Y2GaIrSe4 [#82] by ML-QSGW => estimated band gap 1.70 eV
LiGaC [#216] by ML-DD-r²SCANH => estimated band gap 1.80 eV
LiCaN [#62] by ML-G0W0 with spin-orbit coupling => estimated band gap 2.83 eV
NaLiBaGeS4 [#82] by ML-hybrid DFT (HSE06) => estimated band gap 3.57 eV
Ba3Fe3SbSi2O14 [#215] by ML-hybrid DFT (HSE06) => estimated band gap 4.06 eV
Y6RuTe5 [C2/m] by ML-hybrid DFT (HSE06) => estimated band gap 0.00 eV
Li2MgSiTe4 [#12] by ML-HSE06+D3 => estimated band gap 1.38 eV
NaAlO2 [#122] by ML-hybrid DFT (HSE06) => estimated band gap 5.89 eV